* Pnma SrHfO3(010) on Ima2 Ni2B2O5(100): ML-r2SCAN+rVV10 with HSE06 band edges hole barrier from SrHfO₃ into Ni₂B₂O₅ -0.66 eV
* tetragonal CuAlS₂(110)/chalcopyrite-type CuPN₂(101) junction: ML-r2SCAN+rVV10 with HSE06 band edges hole barrier from CuAlS₂ into CuPN₂ 0.24 eV
* Fm-3m KF(100) on P4/nmm SrHBr(001): ML-r2SCAN+rVV10 with HSE06 band edges hole barrier from KF into SrHBr -1.10 eV
* cubic C(110)/cubic YN(100) junction: ML-r2SCAN+rVV10 with HSE06 band edges hole barrier from C into YN -1.33 eV
* rhombohedral KNdTe₂(0001)/cubic RbH(100) junction: ML-r2SCAN+rVV10 with HSE06 band edges (remark: 4f levels left out) hole barrier from KNdTe₂ into RbH 1.06 eV
* orthorhombic ScAlN₂(100) [wurtzite (11-20)]/tetragonal Ca₃BN₃(110) junction: ML-r2SCAN+rVV10 with HSE06 band edges hole barrier from ScAlN₂ into Ca₃BN₃ -1.01 eV
* cubic PbSe(110)/hexagonal CdS(101̄0) junction: ML-r2SCAN+rVV10 with HSE06 band edges hole barrier from PbSe into CdS 1.43 eV
* trigonal HfS₂(0001)/cubic CsPbBr₃(100) junction: ML-r2SCAN+rVV10 with HSE06 band edges hole barrier from HfS₂ into CsPbBr₃ -1.88 eV
* tetragonal La₂O₂Te(103)/tetragonal AgIn₅Se₈(001) junction: ML-r2SCAN+rVV10 with HSE06 band edges hole barrier from La₂O₂Te into AgIn₅Se₈ 1.13 eV
* tetragonal BaSrTi₂O₆(100) [perovskite (110)]/tetragonal GeO₂(110) junction: ML-r2SCAN+rVV10 with HSE06 band edges hole barrier from BaSrTi₂O₆ into GeO₂ -0.01 eV
* Fm-3m NaF(100) on P4/nmm ThOSe(001): ML-r2SCAN+rVV10 with HSE06 band edges hole barrier from NaF into ThOSe -2.61 eV
* trigonal SrZn₂P₂(0001)/palmierite-type Ba₃P₂O₈(0001) junction: ML-r2SCAN+rVV10 with HSE06 band edges hole barrier from SrZn₂P₂ into Ba₃P₂O₈ 2.59 eV
* monoclinic Ga₂O₃(100)/trigonal MgO₂H₂(0001) junction, fit 2: ML-r2SCAN+rVV10 with HSE06 band edges hole barrier from Ga₂O₃ into MgO₂H₂ -1.18 eV
* monoclinic Bi₂Se₃O₁₀(100)/rhombohedral Bi₂GeTe₄(0001) junction: ML-r2SCAN+rVV10 with HSE06 band edges hole barrier from Bi₂Se₃O₁₀ into Bi₂GeTe₄ -3.70 eV
* Fm-3m LiCl(100) on P2/c MgWO4(010): ML-r2SCAN+rVV10 with HSE06 band edges hole barrier from LiCl into MgWO₄ 0.36 eV
* rhombohedral Bi₂Se₃(0001)/tetragonal InGaAs₂(001) [zincblende (100)] junction: ML-r2SCAN+rVV10 with HSE06 band edges hole barrier from Bi₂Se₃ into InGaAs₂ -1.19 eV
* cubic GeTe(100)/tetragonal AgTaF₆(001) junction: ML-r2SCAN+rVV10 with HSE06 band edges hole barrier from GeTe into AgTaF₆ 3.09 eV
* monoclinic MgWO₄(110)/cubic ZnSe₂(110) junction, fit 2: ML-r2SCAN+rVV10 with HSE06 band edges hole barrier from MgWO₄ into ZnSe₂ -3.46 eV
* C2/c LaNbO4(22-1) on F-43m ZnTe(111)B, fit 2: ML-r2SCAN+rVV10 with HSE06 band edges hole barrier from LaNbO₄ into ZnTe -3.21 eV
* P42/mnm MnO2(110) on Pnnm OsP2(010): ML-r2SCAN+rVV10 with HSE06 band edges hole barrier from MnO₂ into OsP₂ -0.49 eV
* C2/c Y2MoO6(100) on F-43m AlSb(110), fit 2: ML-r2SCAN+rVV10 with HSE06 band edges hole barrier from Y₂MoO₆ into AlSb -2.64 eV
* Fm-3m K2SnCl6(110) on Pnma Mg2SiO4(101): ML-r2SCAN+rVV10 with HSE06 band edges hole barrier from K₂SnCl₆ into Mg₂SiO₄ -1.23 eV
* cubic ScPtSb(100)/tetragonal LaOF(101) junction: ML-r2SCAN+rVV10 with HSE06 band edges hole barrier from ScPtSb into LaOF 3.99 eV
* cubic PbS(111)/rhombohedral KLuS₂(101̄4) junction: ML-r2SCAN+rVV10 with HSE06 band edges hole barrier from PbS into KLuS₂ 1.42 eV